formula	space group	theory	result
Fe2Sr2Si2N	C2/m	ML-r²SCAN	maximum plasma frequency 2.39 eV
Co6TiSb5	Immm	ML-r²SCAN	ε′(633 nm) 5.7
CrGa2Ac3O9	P-3m1	ML-r2SCAN+U	m_h* (ab plane) 3.5 mₑ
Ta2Pd4Pt	C2/m	ML-r²SCAN	12 component of the elastic stiffness tensor in Voigt notation 200 GPa